Properties predicted by machine learning (not first-principles results)

We ran ML-r2SCAN on Nb6Rh5Ir [Immm] and found that its reflectivity at 633 nm is 59.9 %.
When Ca6Zn5Pt3Au6I [I-4m2] is calculated with ML-r2SCAN, the reflectivity at 633 nm is 61.2 %.
We ran ML-r2SCAN on Y3Au3Al2 [P63/mcm] and found that its reflectivity at 633 nm is 55.5 %.
We ran ML-r2SCAN on tetragonal VW6Mo [P4/mmm, No. 123] and found that its reflectivity at 633 nm is 57.7 %.
We ran ML-r2SCAN on tetragonal Li14Mg4Zn6Pt [I4/mmm, No. 139] and found that its reflectivity at 633 nm is 83.5 %.
We ran ML-r2SCAN on NiAs-type TiS and found that its reflectivity at 633 nm is 56.9 %.
We ran ML-r2SCAN on hexagonal Y6NiAl2 [P-62m, No. 189] and found that its reflectivity at 633 nm is 48.5 %.
We ran ML-r2SCAN on La6Ni23 [Fm-3m] and found that its reflectivity at 633 nm is 57.8 %.
We ran ML-r2SCAN on cubic CuIr2S4 [Fd-3m, No. 227] and found that its reflectivity at 633 nm is 32.2 %.
We ran ML-r2SCAN+rVV10 on GeAs3 [Fm-3m] and found that its reflectivity at 633 nm is 83.3 %.
When Cr2Ir3C [P-3m1] is calculated with ML-r2SCAN, the reflectivity at 633 nm is 62.1 %.
We ran ML-r2SCAN on orthorhombic SbNiPd4 [Pmma, No. 51] and found that its reflectivity at 633 nm is 62.2 %.